Estimates for ideal, clean interfaces

{"formula": "B2 NdHg(110) on top of cubic RuAl(110)", "xc": "surrogate r²SCAN+rVV10", "W_sep [J/m2]": 2.94}
{"formula": "W(110) on KMgF3(110) (cubic perovskite type)", "xc": "surrogate r²SCAN+rVV10", "remark": "this method failed a lab check: a work of adhesion's change between two substrates", "W_sep [J/m2]": 0.73}
{"formula": "orthorhombic Sn2S3(101) on top of cubic ZnS(110)", "xc": "surrogate r²SCAN+rVV10", "W_sep [J/m2]": 0.32}
{"formula": "Ni(001) on B-terminated MoB2(0001) (rhombohedral MoB2 type)", "xc": "surrogate r²SCAN+rVV10", "remark": "this method has passed no lab check, and failed one on pairs that react", "W_sep [J/m2]": 4.83}
{"formula": "matlockite-type PbBrF(001) on top of hexagonal InGaO3(11-20)", "xc": "surrogate r²SCAN+rVV10", "W_sep [J/m2]": 0.47}
{"formula": "hexagonal Zn(0001) on top of body-centered cubic Na(100)", "xc": "surrogate r²SCAN+rVV10", "W_sep [J/m2]": 0.84}
{"formula": "hexagonal Tm(0001) on top of cubic ZrIr3(111)", "xc": "surrogate r²SCAN+rVV10", "W_sep [J/m2]": 4.17}
{"formula": "I-43d Y2C3(110) on R-3m NaInS2(10-14)", "xc": "surrogate r²SCAN+rVV10", "remark": "this method failed a lab check: work of separation", "W_sep [J/m2]": 1.84}
{"formula": "Mn5Si3-type Ti5Si3(10-10) on top of tetragonal Fe2B(211)", "xc": "surrogate r²SCAN+rVV10", "W_sep [J/m2]": 4.41}
{"formula": "WC-type ZrTe(10-10) on top of antifluorite K2S(111)", "xc": "surrogate r²SCAN+rVV10", "remark": "this method failed a lab check: work of separation", "W_sep [J/m2]": 0.23}
{"formula": "Pm-3m LaZn(110) on Pm-3m TaIr3(111)", "xc": "surrogate r²SCAN+rVV10", "W_sep [J/m2]": 3.49}
{"formula": "tetragonal TaRu(110) on top of hexagonal Ru(10-10)", "xc": "surrogate r²SCAN+rVV10", "W_sep [J/m2]": 5.8}
{"formula": "CsCl-type ErMg(100) on top of cubic Mg2Sn(110)", "xc": "surrogate r²SCAN+rVV10", "remark": "this method failed a lab check: work of separation", "W_sep [J/m2]": 1.74}
{"formula": "hexagonal LaGa2(0001) on top of rhombohedral SbI3(0001)", "xc": "surrogate r²SCAN+rVV10", "remark": "this method failed a lab check: work of separation", "W_sep [J/m2]": 2.23}
{"formula": "monoclinic Nb6C5(11-1) on top of hexagonal Ru(0001)", "xc": "surrogate r²SCAN+rVV10", "W_sep [J/m2]": 4.04}
{"formula": "tetragonal SrNb4O6(001) on top of hexagonal Hf5Ge3(10-10)", "xc": "surrogate r²SCAN+rVV10", "W_sep [J/m2]": 2.18}
{"formula": "Fd-3m ZnGa2O4(110) on C2/m BiSe2(100)", "xc": "surrogate r²SCAN+rVV10", "W_sep [J/m2]": 1.01}
{"formula": "monoclinic Sr2Ru3O10(100) on top of hexagonal Zr3Al3C5(0001)", "xc": "surrogate r²SCAN+rVV10", "W_sep [J/m2]": 3.22}
{"formula": "fcc Cu(100) on top of cubic CsBr(110)", "xc": "surrogate r²SCAN+rVV10", "remark": "this method failed a lab check: work of separation", "W_sep [J/m2]": 0.46}
{"formula": "face-centered cubic Th(111) on top of rhombohedral InSe(0001)", "xc": "surrogate r²SCAN+rVV10", "remark": "this method failed a lab check: work of separation", "W_sep [J/m2]": 1.32}
{"formula": "cubic Ca(110) on top of CsCl-type TbMg(100)", "xc": "surrogate r²SCAN+rVV10", "W_sep [J/m2]": 1.47}
{"formula": "Pm-3m Ni3Ge(100) on P63/mmc Ru(0001)", "xc": "surrogate r²SCAN+rVV10", "W_sep [J/m2]": 5.05}
{"formula": "face-centered cubic Au(111) on top of bct In(101)", "xc": "surrogate r²SCAN+rVV10", "W_sep [J/m2]": 1.73}
{"formula": "R-3m PdCoO2(01-15) on R-3 CaSnO3(0001)", "xc": "surrogate r²SCAN+rVV10", "remark": "this method failed a lab check: work of separation", "W_sep [J/m2]": 1.32}